# Estimates from a network trained on simulations for real and hypothetical materials (not simulated directly)

[ML-r2SCAN+U+rVV10] InVF3 (space group C2/m): predicted bandgap = 0.96 eV
[ML-HSE06 + spin-orbit coupling] GaSb/Zn0.75Cd0.25Te heterojunction, (001) orientation, at the in-plane lattice constant of InP0.625Sb0.375 (remark: this method failed a lab check): valence band lineup (first layer measured from the second layer) = 0.71 eV